Surrogate-model predictions

ML-predicted HSE06 run on Hf0.5Zr0.5O2 in hafnia's polar orthorhombic form, with Hf and Zr in alternate (001) planes, first-neighbour pair formed by a vacancy on the O sublattice and Ge substituting for Zr (remark: shallow levels aren't counted) finished: E_C − ε(-1/-2) = 1.15 eV
estimated HSE06 run on alpha-Al2O3 in R-3c, nearest-neighbour pair of one Li atom in place of a host Al atom and C occupying one O site (remark: shallow levels aren't counted) finished: energy of the +1/0 transition below the conduction band bottom = 4.84 eV